Estimates from a network trained on simulations for materials that may not exist (not calculations):

Calculations on a BaNiO3(10-10)/Sr2NI(11-20) junction with ML-r2SCAN+rVV10 (remark: this method failed a lab check) yield an ideal work of separation of 0.8 J m-2.